Calculated results with some random noise added

- monoclinic HfO2, complex of a carbon-on-oxygen substitution and a strontium-on-hafnium substitution (C_O–Sr_Hf): approximate hybrid DFT (HSE06) (3-/4-) defect level below the bottom of the conduction band 1.41 eV